Crystal	Space group	Theory	Optical permittivity ε$_{opt}$
Ge2 O20 Sr3 Ta8	No. 1	ML-HSE06	5.73